Rb3CrH7 (Pbca) by ML-DFT-r2SCAN → electron effective mass along the c axis 2.36 mₑ
Na2Cu2USe4 (C2/m) by ML-DFT-r2SCAN → electron effective mass along the c axis 6.9 mₑ